A fitted model's guesses for possibly hypothetical materials (not first-principles results).

Formula	Symmetry	Functional	Result
La2As2W3O16	P2/c	ML-DD-r²SCANH with spin-orbit coupling	difference between the lowest direct and fundamental band gaps (E_dir − Eg) in DD-r2SCANH 0.040 eV
K₂SrCl₄	C2/m	ML-r²SCAN + SOC	spin-splitting parameter α of the conduction band 0.0000 eV Å